interface between Sn (100) and WSi-terminated W5Si3 (110) (W5Si3 structure)
functional: ML-r2SCAN+rVV10
remark: this method failed a lab check
reversible work per unit area to separate the interface into two free surfaces: 2.61 J m-2

interface between Ta (110) and AlPO4 (10−12) (berlinite structure)
functional: ML-r2SCAN+rVV10
remark: this method failed a lab check
reversible work per unit area to separate the interface into two free surfaces: 1.47 J m-2